ML-HSE06 gives Na3In2GaTeS2 (space group P-3m1) an estimated band gap of 0.4 eV.

an ML model of a learned potential predicts that amorphous Mg69F26Si5 oxide has a density of 3.1 g/cm³.

ML-r2SCAN+rVV10 predicts that Nb2WMo2O14 (space group C2/c) has a hole mass of 4 m_e.

ML-r2SCAN predicts that a (010) slab of antimony mononitride (SbN) (space group Pca2_1) has a surface energy of 0.1 J/m2.

ML-r2SCAN gives Al3Sn3PdPt2 (space group I-43m) an estimated band gap of 0.0 eV.

ML-r2SCAN predicts that Ba2PdPtAu (space group P21/m) has a formation energy of -0.7 eV/atom.

ML-r2SCAN+rVV10 with HSE06 band edges gives the point defect Fe_i in CsGaSi3P4 (space group P2_1/m) (in the growth environment that most promotes this defect) (remark: further charges may be stable) a formation energy with Fermi level in mid gap of 2.3 eV.

an ML model of the study of a defect (r2SCAN, against HSE06's band edges) gives the point defect Sc_i in BaSn3O4 (space group P-62c) (remark: further charges may be stable) a defect's formation energy in mid-gap, under the growth that favours it of 4.6 eV.

ML-r2SCAN gives La2Fe5Ni2Ir2Pt5 (space group P6/mmm) a shear modulus of 73 GPa.

ML-optB86b-vdW gives BiGaO3 (space group Cm) an estimated band gap of 2.1 eV.

ML-r2SCAN gives a film of CdTa on a-Al2O3 (remark: a learned potential made the glass; this method failed a lab check) an effective work function of 3.8 eV.

ML-r2SCAN+rVV10 gives TiN(001) on B-ended ScB2(11−21) (aluminium diboride structure) (remark: this method failed a lab check) a work of separation of 2.4 J/m².